Surrogate-model predictions

## C49 HfGe2(001) grown on tetragonal Hf5Te4(110)
ML-estimated r²SCAN+rVV10 results
work of interfacial separation: 1.7 J m⁻²